Formula; Space group; Theory; Maximum phonon frequency [cm⁻¹]
AuZn; #11; ML-r2SCAN; 188